InP (indium(III) phosphide) (F-43m), Ru_In center / ML-r2SCAN+rVV10 with HSE06 band edges (remark: further charges may be stable) / (+/0) donor level above the valence band: 0.78 eV
Y3V4Fe3P2O24 (P21) / ML-r2SCAN+U / predicted energy band gap: 2.48 eV
Ca4Sb2Se (I-42d) / ML-r2SCAN and r2SCAN+rVV10 / static relative permittivity: 17.8
MnSnPd18Ru21Au7 (Cmmm) / ML-r²SCAN / E_form: 0.01 eV atom⁻¹
Co3NiCu6 (Cmmm) / ML-r2SCAN, quasi-harmonic to first order / αV/3 at room temperature (r2SCAN): 13.5 ppm/K
64.6SiO2-21.1Al2O3-11.2MgO-3.1Y2O3 glass (mol%) / ML-r²SCAN (remark: a learned potential made the glass) / per-atom formation energy: -3.03 eV atom⁻¹
Sn impurity in Cu at T = 800 K / ML-r²SCAN / Gibbs free energy of grain boundary segregation: -0.60 eV
81SiO2-14.9B2O3-4.2P2O5 glass (mol%) / ML-r2SCAN+rVV10 (remark: a learned potential made the glass) / density: 2.14 g/cm^3